Machine-learning estimates, not calculations

rhombohedral perovskite LaAlO3, Mo_La-V_O complex / ML-estimated HSE06 (remark: shallow levels aren't counted) / thermodynamic +1/0 level above the valence band: 3.85 eV
bixbyite In2O3, Mg_In substitution paired with an extra, interstitial O atom / ML-HSE06 / complex binding energy, Mg_In(-1) + O_i(0) → Mg_In–O_i(-1): 0.45 eV
HfZrO4 [Pc], interstitial Fe in the first coordination shell of one C atom in an interstitial position, an ordered alloy / surrogate HSE06 / binding energy (attraction positive) for C_i(0) + Fe_i(0) → C_i–Fe_i(0): 1.01 eV
4H-SiC [P63mc], O_i defect and one Li atom in an interstitial position on neighbouring sites / ML-estimated HSE06 / binding energy in the neutral charge state: 1.06 eV